1. ZnMnF4 [Cmmm]: ML-r²SCAN+U electron band mass 0.48 m_0
2. Mg<sub>3</sub>Al<sub>3</sub>Sb<sub>4</sub>As [Fm-3m]: ML-r²SCAN+rVV10 electron band mass 0.30 m_0
3. S4Br2O15 [P1]: ML-r²SCAN+rVV10 electron band mass 7.7 m_0
4. K<sub>5</sub>(O<sub>2</sub>)Br<sub>3</sub> [P4/mmm]: ML-r²SCAN+rVV10 electron band mass 0.58 m_0
5. Ca<sub>3</sub>ZnS<sub>4</sub> [P-1]: ML-r²SCAN, without spin-orbit coupling, over all directions electron band mass 0.53 m_0
6. Er<sub>12</sub>H<sub>5</sub>O<sub>8</sub>F<sub>15</sub> [Ibca]: ML-r2SCAN electron band mass 1.88 m_0
7. ZrN2O5 [P-1]: ML-r2SCAN electron band mass 3.9 m_0
8. CsRbGa<sub>2</sub>Br<sub>8</sub> [R-3]: ML-r²SCAN+rVV10 electron band mass 0.47 m_0
9. C<sub>2</sub>H<sub>5</sub>N<sub>4</sub>Br [P2<sub>1</sub>]: ML-r²SCAN+rVV10 electron band mass 5.8 m_0
10. Mg<sub>2</sub>InAlO<sub>5</sub> [Imma]: ML-r2SCAN electron band mass 0.36 m_0
11. C<sub>20</sub>H<sub>12</sub>ClO<sub>2</sub>PS [P-1]: ML-r²SCAN+rVV10 electron band mass 7.1 m_0
12. CsCuTiSe<sub>3</sub> [P2<sub>1</sub>/m]: ML-r²SCAN+rVV10 electron band mass 1.22 m_0
13. Bi2HfS5 [Pnma]: ML-r²SCAN+rVV10 electron band mass 0.61 m_0
14. SrEu<sub>2</sub>TeO<sub>6</sub> [R-3]: ML-r2SCAN electron band mass 0.62 m_0
15. SiC<sub>3</sub>H<sub>9</sub>Cl [P2<sub>1</sub>/m]: ML-r²SCAN+rVV10 electron band mass 0.75 m_0
16. CaGa<sub>2</sub>SnO<sub>6</sub> [Pnma]: ML-r2SCAN electron band mass 0.31 m_0
17. Li<sub>3</sub>SiSe<sub>2</sub>O<sub>2</sub> [P-1]: ML-r²SCAN+rVV10 electron band mass 0.67 m_0
18. InSnBS5 [R-3]: ML-r²SCAN+rVV10 electron band mass 0.38 m_0
19. CsGaP<sub>2</sub> [P2<sub>1</sub>2<sub>1</sub>2<sub>1</sub>]: ML-r²SCAN, over all directions electron band mass 0.79 m_0
20. TiH<sub>5</sub>C<sub>2</sub>PO<sub>3</sub> [Cc]: ML-r²SCAN+rVV10 electron band mass 9.1 m_0
21. Cs<sub>4</sub>PtTe [P4/mmm]: ML-r2SCAN electron band mass 0.52 m_0
22. Cd<sub>4</sub>N<sub>2</sub>ClF [C2/c]: ML-r²SCAN+rVV10 electron band mass 0.202 m_0
23. Ba2AcZr3AsO8 [P4mm]: ML-r2SCAN electron band mass 0.46 m_0
24. C13H10O3S4 [R3]: ML-r²SCAN+rVV10 electron band mass 6.8 m_0